Estimates for ideal, clean interfaces

Q: What does ML-predicted r2SCAN+rVV10 give for GdTaO₄ (001) on top of TiNiSn (100)?
A: The work of separation W_sep is 1.26 J m⁻².

Task: estimate the ML-predicted r2SCAN+rVV10 result for P42/nmc Nb4O5(100) on R-3c Ni3C(01-12).
Answer: work of separation W_sep 4 J m⁻²

Q: What does ML-predicted r2SCAN+rVV10 give for Cmcm TaB(010) on F-43m YPtSb(100) (remark: this method failed a lab check: work of separation)?
A: The work of separation W_sep is 3.16 J m⁻².

Task: estimate the ML-predicted r2SCAN+rVV10 result for LiF (100) on top of ZnIn₂Se₄ (100).
Answer: work of separation W_sep 0.13 J m⁻²

Q: What does ML-predicted r2SCAN+rVV10 give for Ti (0001) on top of rhombohedral MoS₂ (0001) (remark: this method failed a lab check: work of separation)?
A: The work of separation W_sep is 2.12 J m⁻².

Task: estimate the ML-predicted r2SCAN+rVV10 result for TaB (001) on top of BeSe (110) (remark: this method failed a lab check: work of separation).
Answer: work of separation W_sep 1.4 J m⁻²

Task: estimate the ML-predicted r2SCAN+rVV10 result for CoAl (111) on top of PdGe (011).
Answer: work of separation W_sep 3.64 J m⁻²

Q: What does ML-predicted r2SCAN+rVV10 give for Fm-3m Pd(111) on Pnma SrIn2O4(001) (remark: this method failed a lab check: work of separation)?
A: The work of separation W_sep is 1.63 J m⁻².

Task: estimate the ML-predicted r2SCAN+rVV10 result for ZrTe (101̄0) on top of Ti₂O₃ (112̄0).
Answer: work of separation W_sep 0.42 J m⁻²

Task: estimate the ML-predicted r2SCAN+rVV10 result for Tb (0001) on top of ZnGeO₃ (0001) (remark: this method failed a lab check: work of separation).
Answer: work of separation W_sep 2.76 J m⁻²

Q: What does ML-predicted r2SCAN+rVV10 give for LaMg (111) on top of V₂GaC (0001)?
A: The work of separation W_sep is 2.82 J m⁻².

Q: What does ML-predicted r2SCAN+rVV10 give for the Ir (111)–Ti-terminated Ti₂AlC (0001) interface (remark: this method has passed no lab check, and failed one on pairs that react)?
A: The work of separation W_sep is 6.23 J m⁻².

Q: What does ML-predicted r2SCAN+rVV10 give for P6222 TaGe2(10-10) on Fd-3m PrPt2(110)?
A: The work of separation W_sep is 3.25 J m⁻².

Task: estimate the ML-predicted r2SCAN+rVV10 result for Fm-3m TiC(100) on P63/mmc Ru2B3(10-11).
Answer: work of separation W_sep 3.26 J m⁻²

Q: What does ML-predicted r2SCAN+rVV10 give for CoSn₂ (100) on top of Cu₂O (111) (remark: this method failed a lab check: work of separation)?
A: The work of separation W_sep is 1.39 J m⁻².

Task: estimate the ML-predicted r2SCAN+rVV10 result for TiB₂ (0001) on top of Ta₃N₅ (001) (remark: this method failed a lab check: work of separation).
Answer: work of separation W_sep 4.79 J m⁻²

Task: estimate the ML-predicted r2SCAN+rVV10 result for Fm-3m Ir2P(111) on I41/amd Sn(110).
Answer: work of separation W_sep 2.5 J m⁻²

Q: What does ML-predicted r2SCAN+rVV10 give for Sb₂Te₃ (0001) on top of Rb₂PbCl₆ (111)?
A: The work of separation W_sep is 0.27 J m⁻².

Task: estimate the ML-predicted r2SCAN+rVV10 result for CaCN₂ (011̄2) on top of ZnSnF₆ (011̄2).
Answer: work of separation W_sep 0.74 J m⁻²

Q: What does ML-predicted r2SCAN+rVV10 give for Ru₇B₃ (0001) on top of YVO₄ (100) (remark: this method failed a lab check: work of separation)?
A: The work of separation W_sep is 1.39 J m⁻².

Q: What does ML-predicted r2SCAN+rVV10 give for WSi₂ (001) on top of Pd₁₃Te₃ (100)?
A: The work of separation W_sep is 3.94 J m⁻².

Task: estimate the ML-predicted r2SCAN+rVV10 result for Ir (100) on top of Na₂HgO₂ (001) (remark: this method failed a lab check: work of separation).
Answer: work of separation W_sep 0.64 J m⁻²

Q: What does ML-predicted r2SCAN+rVV10 give for I4/mcm Ir3Si(001) on Cmcm ZrGe2(010)?
A: The work of separation W_sep is 5.33 J m⁻².

Q: What does ML-predicted r2SCAN+rVV10 give for the AgMg (110)–PbWO₄ (001) interface (remark: this method failed a lab check: a work of adhesion's change between two substrates)?
A: The work of separation W_sep is 0.88 J m⁻².